Surrogate-model predictions

formula & method & remark & result \\
\hline
NbGe$_{2}$(0001) [P6$_{2}$22] on top of Ba$_{2}$Bi$_{2}$O$_{5}$(10$\bar{1}$) [P2$_{1}$/c] & surrogate r²SCAN+rVV10 & this method failed a lab check: work of separation & work of separation (WoS) 1.15 J/m2 \\
P63/mmc Al5C3N(0001) on Pnnm CaBr2(010) & surrogate r²SCAN+rVV10 & - & work of separation (WoS) 0.23 J/m2 \\
Pt$_{3}$Te$_{4}$(0001) [R$\bar{3}$m] on top of PtAl(100) [P2$_{1}$3] & surrogate r²SCAN+rVV10 & - & work of separation (WoS) 1.21 J/m2 \\
LaSb$_{5}$O$_{12}$(10$\bar{1}$4) [R$\bar{3}$m] on top of K$_{2}$Se$_{3}$(100) [Cmc2$_{1}$] & surrogate r²SCAN+rVV10 & - & work of separation (WoS) 0.91 J/m2 \\
Cu$_{2}$MgSiSe$_{4}$(010) [Pmn2$_{1}$] on top of GeS$_{2}$(001) [P2$_{1}$/c] & surrogate r²SCAN+rVV10 & - & work of separation (WoS) 0.21 J/m2 \\
LaNi$_{2}$(110) [Fd$\bar{3}$m] on top of Y$_{2}$Ti$_{2}$O$_{7}$(110) [Fd$\bar{3}$m] & surrogate r²SCAN+rVV10 & this method failed a lab check: work of separation & work of separation (WoS) 1.51 J/m2 \\
Os(0001) on TaC(110) (rock salt structure) & surrogate r²SCAN+rVV10 & this method has passed no lab check, and failed one on pairs that react & interfacial cleavage energy 5.16 J/m2 \\
Ga(100) [Cmce] on top of Yb(111) [Fm$\bar{3}$m] & surrogate r²SCAN+rVV10 & - & work of separation (WoS) 2.07 J/m2 \\
Cmc21 Sr2Nb2O7(010) on I-42d CdSnP2(100) & surrogate r²SCAN+rVV10 & - & work of separation (WoS) 0.25 J/m2 \\
Cr$_{5}$B$_{3}$(001) [I4/mcm] on top of Ni$_{3}$Si(100) [Pm$\bar{3}$m] & surrogate r²SCAN+rVV10 & - & work of separation (WoS) 6.38 J/m2 \\
AlInP$_{2}$(112) [P$\bar{4}$m2] [zincblende (110)] on top of SrHCl(001) [P4/nmm] & surrogate r²SCAN+rVV10 & - & work of separation (WoS) 0.44 J/m2 \\
Ru(10$\bar{1}$1) [P6$_{3}$/mmc] on top of Co$_{2}$AlSi$_{2}$(0001) [P$\bar{3}$m1] & surrogate r²SCAN+rVV10 & - & work of separation (WoS) 4.52 J/m2 \\
HfB$_{2}$(10$\bar{1}$1) [P6/mmm] on top of Mo$_{2}$GaC(0001) [P6$_{3}$/mmc] & surrogate r²SCAN+rVV10 & - & work of separation (WoS) 4.91 J/m2 \\
TaMoN(001) [P4/nmm] on top of Ti$_{2}$O$_{3}$(11$\bar{2}$0) [R$\bar{3}$c] & surrogate r²SCAN+rVV10 & - & work of separation (WoS) 1.96 J/m2 \\
HgPo(100) [Fm$\bar{3}$m] on top of Al(100) [Fm$\bar{3}$m] & surrogate r²SCAN+rVV10 & - & work of separation (WoS) 1.24 J/m2 \\
AlInN$_{2}$(100) [Pmc2$_{1}$] [wurtzite (11-20)] on top of BaI$_{2}$(001) [Pnma] & surrogate r²SCAN+rVV10 & - & work of separation (WoS) 0.45 J/m2 \\
RbTmO$_{2}$(0001) [R$\bar{3}$m] on top of K$_{3}$Bi(0001) [P6$_{3}$/mmc] & surrogate r²SCAN+rVV10 & - & work of separation (WoS) 0.63 J/m2 \\
YRh$_{2}$(110) [Fd$\bar{3}$m] on top of Mo$_{3}$Te$_{4}$(01$\bar{1}$2) [R$\bar{3}$] & surrogate r²SCAN+rVV10 & - & work of separation (WoS) 1.92 J/m2 \\
PtIn$_{2}$(111) [Fm$\bar{3}$m] on top of Tc(10$\bar{1}$0) [P6$_{3}$/mmc] & surrogate r²SCAN+rVV10 & - & work of separation (WoS) 2.76 J/m2 \\
PtSb(10$\bar{1}$0) [P6$_{3}$/mmc] on top of GaAs(100) [F$\bar{4}$3m] & surrogate r²SCAN+rVV10 & this method failed a lab check: work of separation & work of separation (WoS) 1.2 J/m2 \\
V(110) [Im$\bar{3}$m] on top of CaSnO$_{3}$(010) [Pnma] & surrogate r²SCAN+rVV10 & this method failed a lab check: work of separation & work of separation (WoS) 4.92 J/m2 \\
YPd$_{3}$(111) [Pm$\bar{3}$m] on top of TaN(100) [Fm$\bar{3}$m] & surrogate r²SCAN+rVV10 & - & work of separation (WoS) 2.34 J/m2 \\
Cu$_{3}$Au(100) [Pm$\bar{3}$m] on top of CaMg$_{2}$As$_{2}$(0001) [P$\bar{3}$m1] & surrogate r²SCAN+rVV10 & this method failed a lab check: work of separation & work of separation (WoS) 1.64 J/m2 \\
Pm-3m PrMg(100) on P3121 BaZnO2(01-12) & surrogate r²SCAN+rVV10 & this method failed a lab check: work of separation & work of separation (WoS) 1.86 J/m2 \\
Pd(111) [Fm$\bar{3}$m] on top of CuBSe$_{2}$(103) [I$\bar{4}$2d] & surrogate r²SCAN+rVV10 & this method failed a lab check: work of separation & work of separation (WoS) 1.63 J/m2 \\
AgAlS$_{2}$(101) [I$\bar{4}$2d] on top of AlGaAs$_{2}$(001) [P$\bar{4}$m2] [zincblende (100)] & surrogate r²SCAN+rVV10 & - & work of separation (WoS) 0.92 J/m2 \\
Pm-3m SrHg(100) on Pnma LaScO3(001) & surrogate r²SCAN+rVV10 & this method failed a lab check: work of separation & work of separation (WoS) 0.99 J/m2 \\
TiB$_{2}$(10$\bar{1}$2) [P6/mmm] on top of Ta$_{3}$Al$_{2}$C(100) [P4$_{1}$32] & surrogate r²SCAN+rVV10 & - & work of separation (WoS) 4.31 J/m2 \\
V$_{8}$N(100) [P4$_{2}$/mnm] on top of BaNbO$_{3}$(100) [Pm$\bar{3}$m] & surrogate r²SCAN+rVV10 & - & work of separation (WoS) 3.26 J/m2 \\
V$_{3}$Sn(111) [Pm$\bar{3}$n] on top of K$_{2}$PdCl$_{6}$(111) [Fm$\bar{3}$m] & surrogate r²SCAN+rVV10 & this method failed a lab check: work of separation & work of separation (WoS) 2.25 J/m2 \\
Mo$_{2}$N(001) [I4$_{1}$/amd] on top of Ti$_{9}$Se$_{2}$(010) [Pbam] & surrogate r²SCAN+rVV10 & - & work of separation (WoS) 3.21 J/m2 \\
TiN(100) [Fm$\bar{3}$m] on top of ScAl$_{3}$(111) [Pm$\bar{3}$m] & surrogate r²SCAN+rVV10 & - & work of separation (WoS) 1.59 J/m2 \\